Approximate values from a learned model for materials that may not exist (not simulated directly).

## CaZn₂As₂(0001) covered by Ti₆O(0001)
ML-r2SCAN+rVV10 with HSE06 band edges results
remark: this method failed a lab check
electron barrier: 0.5 eV

## orthorhombic intermetallic VNiCoIr [No. 47]
ML-r²SCAN results
plasma frequency: 4.0 eV

## Sr2Hg7Ti [P-4m2]
ML-r²SCAN results
plasma frequency: 3.4 eV

## trigonal CaGaTeO₆ [No. 163], (101̄2)-oriented surface
ML-r2SCAN+U+rVV10 results
surface energy: 0.8 J/m²

## amorphous SiO₂/HfO₂ gate stack with 75% La–25% Li oxide dipole layer
ML-r²SCAN results
remark: a learned potential made the glass; this method failed a lab check; the HfO2 is largely crystalline
threshold shift: -0.74 V

## monoclinic K₂H₂Se [No. 15], (112̄)-oriented surface
ML-r2SCAN+rVV10 results
ionization energy: 4.3 eV

## P63mc AlN(10-10) on P-3m1 CaZn2P2(10-11)
ML-r2SCAN+rVV10 with HSE06 band edges results
valence offset (film less substrate): -2.4 eV

## Zr3In on amorphous ZrO2
ML-r²SCAN results
remark: a learned potential made the glass
unrelaxed work of separation: 3.4 J/m²

## Ge(111) with a MgB₂ overlayer
ML-r²SCAN results
interface energy: 0.8 J/m²

## amorphous Ta45B31Sb24 oxide
ML-r2SCAN+rVV10 results
remark: a learned potential made the glass
density: 5.7 g/cm³

## tetragonal intermetallic TiNbWZn [No. 99]
ML-r²SCAN results
estimated band gap: 0.0 eV

## Nb5AlIn2Si2 [C2/m], (101) surface
ML-r2SCAN+rVV10 results
work function: 4.4 eV